a-K0.73Mg0.27O0.64
functional: ML-r2SCAN+rVV10
remark: a learned potential made the glass
density: 2.94 g/cm³